Formula; Space group; System; Functional; Remark; Charge-state transition level (0/+) referenced to the VBM [eV]
MgSrTe2; P3m1; Sr_{i}; ML-r2SCAN+rVV10 with HSE06 band edges; further charges may be stable; 2.61
Al6TeO12; C2; F on O's site; ML-r2SCAN with HSE06 band edges; further charges may be stable; 3.89
Ga4SiO8; C2/m; Cu_{O}; ML-r2SCAN with HSE06 band edges; further charges may be stable; 3.22
Ag2BeSiTe4; I-42m; Be on Ag's site; ML-r2SCAN+rVV10 with HSE06 band edges; further charges may be stable; 0.81
ordered ZnSe0.25S0.75; R3m; Ti_{Zn}; ML-r2SCAN with HSE06 band edges; further charges may be stable; 1.78
Bi2TeS2; R3m; H_{i}; ML-DD-RSH-CAM; further charges may be stable; 1.10
yttrium tantalate (YTaO4); P2/c; W_{Ta}; ML-HSE06; further charges may be stable; 3.79
La2Zr2O7; C2/m; F on O's site; ML-r2SCAN with HSE06 band edges; further charges may be stable; 4.99
Li2CdCl4; Cmmm; Cd_{i}; ML-HSE06; further charges may be stable; 4.02
bismuth diselenide (BiSe2); C2/m; F_{Se}; ML-HSE06; further charges may be stable; 1.05
TlTbS2; R-3m; Rb_{Tl}; ML-HSE06; "further charges may be stable; 4f levels left out"; 0.01
CsBBr4; Cmcm; Sn_{B}; ML-HSE06; further charges may be stable; 2.63
cadmium polonide (CdPo); F-43m; Po_{Cd}; ML-r2SCAN+rVV10 with HSE06 band edges; further charges may be stable; 0.18
CaPdP2O7; Imma; F_{O}; ML-r2SCAN with HSE06 band edges; further charges may be stable; 1.27
ordered MgTe0.5Se0.5; Cm; Br_{Se}; ML-HSE06; further charges may be stable; 2.98
Sr3Sc4O9; R-3m; Y_{Sr}; ML-r2SCAN with HSE06 band edges; further charges may be stable; 4.47
Ba2BiInS5; Cmc21; N on S's site; ML-HSE06; further charges may be stable; 0.28
Li4ZnMnO6; C2; O_{i}; ML-HSE06; further charges may be stable; 0.80
Li4PaS4; C2/m; S vacancy; ML-DD-RSH-CAM; further charges may be stable; 2.52
MgRu2Te5; Pmn21; V_{Mg}; ML-r2SCAN+rVV10 with HSE06 band edges; further charges may be stable; 0.12
ordered Hf0.75Zr0.25O2; P1; Cl_{O}; ML-r2SCAN with HSE06 band edges; further charges may be stable; 5.04
Mg2CdSe3; Cc; Tm on Cd's site; ML-r2SCAN+rVV10 with HSE06 band edges; "further charges may be stable; 4f levels left out"; 2.85
silver aluminate (AgAlO2); R-3m; Ti_{Al}; ML-r2SCAN with HSE06 band edges; further charges may be stable; 2.26
Y2GeRuO8; C2; H_{i}; ML-r2SCAN with HSE06 band edges; further charges may be stable; 1.57